Estimates for ideal, clean interfaces

Q: What does ML-predicted r²SCAN+rVV10 give for face-centered cubic Pb(111) on an orthorhombic ScGe2(010) substrate?
A: The ideal work of separation is 1.35 J m⁻².

Task: estimate the ML-predicted r²SCAN+rVV10 result for P63/mmc Be(0001) on I41md TaP(001).
Answer: ideal work of separation 4.37 J m⁻²

Q: What does ML-predicted r²SCAN+rVV10 give for Fm-3m Co2MnSi(110) on Pm-3m LaPb3(110)?
A: The ideal work of separation is 2.08 J m⁻².

Task: estimate the ML-predicted r²SCAN+rVV10 result for B2 NdCd(100) on a tetragonal TiGa3(112) substrate.
Answer: ideal work of separation 2.32 J m⁻²

Task: estimate the ML-predicted r²SCAN+rVV10 result for Co2Si-type Ni2Ge(100) on a B2 PrCd(110) substrate.
Answer: ideal work of separation 2.7 J m⁻²

Task: estimate the ML-predicted r²SCAN+rVV10 result for cubic TaC(100) on a cubic LaSn3(100) substrate.
Answer: ideal work of separation 1.49 J m⁻²

Task: estimate the ML-predicted r²SCAN+rVV10 result for rhombohedral Y2C(10-14) on a γ-Ni(100) substrate.
Answer: ideal work of separation 3.06 J m⁻²

Task: estimate the ML-predicted r²SCAN+rVV10 result for cubic SrTiO3(110) on an orthorhombic ScAlN2(010) [wurtzite (10-10)] substrate.
Answer: ideal work of separation 1.66 J m⁻²

Task: estimate the ML-predicted r²SCAN+rVV10 result for Pm-3m PrB6(111) on C2/c CaGa4O7(110) (remark: this method failed a lab check: work of separation).
Answer: ideal work of separation 1.62 J m⁻²

Task: estimate the ML-predicted r²SCAN+rVV10 result for orthorhombic FeP2(101) on an orthorhombic PdSe2(001) substrate.
Answer: ideal work of separation 1.37 J m⁻²

Task: estimate the ML-predicted r²SCAN+rVV10 result for P4/mmm FePt(101) on Pnnm Pd2B(010).
Answer: ideal work of separation 3.22 J m⁻²

Task: estimate the ML-predicted r²SCAN+rVV10 result for face-centered cubic Pt(110) on a rhombohedral Y2C(0001) substrate.
Answer: ideal work of separation 4.63 J m⁻²

Task: estimate the ML-predicted r²SCAN+rVV10 result for D019 Ti3Al(10-10) on a cubic NiAl(111) substrate.
Answer: ideal work of separation 4.13 J m⁻²

Task: estimate the ML-predicted r²SCAN+rVV10 result for Fm-3m Co(110) on I4/mcm TiSb2(101).
Answer: ideal work of separation 3.2 J m⁻²

Task: estimate the ML-predicted r²SCAN+rVV10 result for NiAl(110) on Mo2C(110) (remark: this method has passed no lab check, and failed one on pairs that react).
Answer: ideal work of separation 3.4 J m⁻²

Task: estimate the ML-predicted r²SCAN+rVV10 result for cubic PtAl(111) on a hexagonal Tm(0001) substrate.
Answer: ideal work of separation 4.12 J m⁻²